Q: What does ML-r2SCAN with HSE06 band edges give for a Co_Sc center in Ti3ScN5 in P-1, triclinic (at the defect's most favorable μ limit) (remark: further charges may be stable)?
A: The formation energy with Fermi level at valence band top (charge -1) is 2.60 eV.